| compound | space group | functional | estimated band gap [eV] |
|---|---|---|---|
| AlSi3N5 | P21 | ML-DFT-HSE06 | 5.42 |
| C16H16Br2O2S2 | C2/c | ML-DFT-HSE06 | 3.84 |
| RbLiHfSe3 | Cmcm | ML-DFT-HSE06 | 1.83 |
| K14Y3Sc21Tl2 | Pmmm | ML-DFT-HSE06 | 0.00 |